Values estimated by a neural network for real and hypothetical materials:

formula	space group	system	method	ionisation energy [eV]
Sr2FeNbO6	P21/c	(100) surface, from the bulk band edges	ML-r²SCAN+U	6.49
tetragonal NOPSr<sub>4</sub>	I4mm, No. 107	(100)-oriented surface, from the bulk band edges	ML-DFT-r2SCAN	2.49
tetragonal FFeO<sub>3</sub>Sr<sub>2</sub>	P4/nmm, No. 129	(001)-oriented surface, from the bulk band edges	ML-DFT-HSE06	4.68
triclinic As<sub>2</sub>H<sub>4</sub>NiO<sub>8</sub>	P-1, No. 2	(1-10)-oriented surface, from the bulk band edges	ML-DFT-r2SCAN	7.67
cubic AsI<sub>3</sub>Sr<sub>3</sub>	I4<sub>1</sub>32, No. 214	(310)-oriented surface, from the bulk band edges	ML-DFT-HSE06	4.84
NaScAs2O7	C2	(001) surface, from the bulk band edges	ML-DFT-HSE06	9.41
triclinic C<sub>23</sub>H<sub>14</sub>O<sub>3</sub>	P-1, No. 2	(01-2)-oriented surface, from the bulk band edges	ML-DFT-HSE06	5.87
cubic CdO<sub>4</sub>Rh<sub>2</sub>	Fd-3m, No. 227	(100)-oriented surface, from the bulk band edges	ML-DFT-r2SCAN	4.61
Ba3Lu2O6	I4/mmm	(001) surface, from the bulk band edges	ML-DFT-r2SCAN	4.34
NASICON-type MnO<sub>24</sub>P<sub>6</sub>Ti<sub>4</sub>	-	(11-20)-oriented surface, from the bulk band edges	ML-DFT-HSE06	10.34
rhombohedral lanthanum chromium oxide	R-3c, No. 167	(11-20)-oriented surface, from the bulk band edges	ML-DFT-HSE06	6.26
orthorhombic AgK<sub>2</sub>O<sub>2</sub>Rb	Pnnm, No. 58	(112)-oriented surface, from the bulk band edges	ML-DFT-HSE06	3.40
Sr3ScP3	P213	(100) surface, from the bulk band edges	ML-r²SCAN+rVV10	3.67
rhombohedral AlAsSZn	R3m, No. 160	(11-20)-oriented surface, from the bulk band edges	ML-DFT-HSE06	5.84
monoclinic CaO<sub>6</sub>Si<sub>2</sub>Zn	C2/c, No. 15	(11-1)-oriented surface, from the bulk band edges	ML-DFT-r2SCAN	6.83
LiGaH4	Cmcm	(010) surface, from the bulk band edges	ML-DFT-HSE06	7.74
SO2	Pmc21	(010) surface, from the bulk band edges	ML-DFT-HSE06	9.30
triclinic Hf<sub>3</sub>O<sub>12</sub>Sc<sub>4</sub>	P-1, No. 2	(001)-oriented surface, from the bulk band edges	ML-DFT-r2SCAN	7.36
rhombohedral manganese phosphorus trisulfide	R-3, No. 148	(12-32)-oriented surface, from the bulk band edges	ML-DFT-HSE06	6.61
tetragonal Aurivillius-phase barium bismuth titanate	-	(110)-oriented surface, from the bulk band edges	ML-DFT-r2SCAN	5.79
tetragonal Cs<sub>2</sub>MgO<sub>2</sub>	I4/mmm, No. 139	(001)-oriented surface, from the bulk band edges	ML-DFT-HSE06	2.81
CdS	F-43m	(100) surface, from the bulk band edges	ML-r²SCAN+rVV10	5.85
tetragonal BeCdTe<sub>2</sub>	I-42d, No. 122	(111)-oriented surface, from the bulk band edges	ML-DFT-r2SCAN	5.47
orthorhombic Br<sub>6</sub>C<sub>4</sub>Co	Pnnm, No. 58	(010)-oriented surface, from the bulk band edges	ML-DFT-HSE06	6.94